Estimates, from a fitted model

# ML-estimated elastic stiffness constant C44 [gigapascals]; ML-estimated formation enthalpy [eV atom⁻¹]; ML-estimated Debye temperature [K]; ML-estimated rigidity modulus [GPa]; ML-estimated linear thermal expansion coefficient [10⁻⁶/K]
LiSrF3: 50 -3.8 470 47.1 26.3
Hf0.05Zr0.95: 34.4 -0.07 271 37.2 6.4
Sr2BaF6: 27.6 -4.2 333 30.4 20.2
V3.5Ge0.5: 79 -0.22 494 77 8.9
GdCsO2 (#166): 26.4 -2.9 285 39.6 14.2
Ga3Yb: 48.8 -0.47 260 40.3 18.6
Si0.47Mo0.53: 129 -0.44 599 131 8.2
ordered Cs0.75Na0.25I: 5.8 -1.7 123 6.8 48.3